Machine-learning estimates, not calculations

| Crystal | Space group | Case | Functional | Remark | Result |
|---|---|---|---|---|---|
| cubic BN | - | Re replacing a B atom beside substitutional Ca on the B sublattice | ML-HSE06 | shallow levels aren't counted | thermodynamic charge transition level (-1/-2) from the valence band 5.62 eV |
| monoclinic ZrO2 | P21/c | first-neighbour pair formed by an extra Mn atom between lattice sites and Cl substituting for O | ML-HSE06 | shallow levels aren't counted | thermodynamic charge transition level (-1/-2) from the valence band 5.11 eV |
| theta-Al2O3 | - | 1NN complex of F substituting for O with one P atom in place of a host Al atom | surrogate HSE06 | shallow levels aren't counted | ε(+3/+1) above the valence band maximum 3.32 eV |
| monoclinic HfO2 | - | interstitial Cu atom and a vacancy on the Hf sublattice on neighbouring sites | ML-estimated HSE06 | shallow levels aren't counted | (+1/-1) level measured from the valence band maximum 1.42 eV |
| 3C-SiC | F-43m | interstitial Cu beside Be substituting for Si | ML-HSE06 | - | binding energy (positive if they attract) (Fermi level at the valence band's top) 1.3 eV |
| rhombohedral LaAlO3 | - | Lu_Al-Li_i complex | ML-estimated HSE06 | - | binding energy (positive if they attract) (between neutral defects) 0.1 eV |
| β-Si3N4 | - | complex of a C atom occupying a N site and Nb substituting for Si | ML-estimated HSE06 | - | binding energy (positive if they attract) (C_N(-1) + Nb_Si(+1) → C_N–Nb_Si(0)) 1.23 eV |
| α-quartz SiO2 | - | substitutional fluorine on the oxygen sublattice paired with a silicon interstitial | ML-HSE06 | - | charge-neutral pair binding energy 3.19 eV |